These notes report only estimates from a machine-learned model of what the named methods would give, not calculations or measurements. Some random noise has been added.

The ML-predicted r2SCAN functional places the film-substrate work of separation (including relaxation, with the impurity remaining on the surface where it is more stable) for Sb(0001) deposited over 0.44 ML of Ti on TiSi(210) (FeB structure) (remark: not checked against measurements) at 1.2 J/m².
If ML-predicted r2SCAN is used for the Ca(111)/C-ended tungsten carbide-type WC(0001) stack with 5.3e14 F atoms per square centimetre between the layers (remark: not checked against measurements), the resulting relaxed work of separation is 4.2 J/m2.
The relaxed separation energy per unit area for Li3PO4(110) (lithiophosphate structure) covered first with O at a coverage of 0.17 ML and then with CuAu(101) (remark: this method failed a lab check: a work of adhesion's change between two substrates), according to ML-predicted r2SCAN+rVV10, is about 0.6 J/m2.
This section concerns Na(110) on B-ended ZrB2(0001) (aluminium diboride structure) with a sheet density of 6.4e14 Si atoms per cm² between them (remark: this method has passed no lab check, and failed one on pairs that react), whose relaxed separation energy per unit area in ML-predicted r2SCAN+rVV10 is about 2.1 J/m².
ML-predicted r2SCAN+rVV10 | Mg(0001) in contact with LiF(110) (rock salt structure) across an interface containing 7.7 atoms of B per square nanometre (remark: this method failed a lab check: a work of adhesion's change between two substrates) | interfacial work of separation (both surfaces relaxed, impurity retained by the one that binds it more strongly) | 0.5 J/m²
The ML-predicted r2SCAN+rVV10 value of the work of adhesion (energy per area to part the interface into relaxed surfaces, leaving the impurity where the energy is lower) for the Ni(001)/bixbyite-type In2O3(110) junction incorporating 13.8 atoms/nm² of Cl (remark: this method failed a lab check: a work of adhesion's change between two substrates) is about 0.42 J/m².
If ML-predicted r2SCAN is used for Zn(0001) on V-ended V3Si(111) (A15 structure) with O impurities at 4.0e14 cm⁻² where the two meet (remark: not checked against measurements), the resulting relaxed work of separation (impurity left on the energetically preferred surface) is about 1.61 J/m².
What does ML-predicted r2SCAN+rVV10 give for the relaxed separation work (lower of the values for leaving the impurity on the film or on the substrate) of Pt(111) deposited over 1/4 ML of C on B-type pentoxide-type Nb2O5(111) (remark: this method failed a lab check: a work of adhesion's change between two substrates)? 1.0 J/m².
When TiN(001) on YTaO4(010) (M′-fergusonite structure) with Mg impurities at 7.5e14 cm⁻² between them (remark: not checked against measurements) is treated with ML-predicted r2SCAN, the relaxed work of separation (impurity left on the energetically preferred surface) is about 0.7 J/m2.
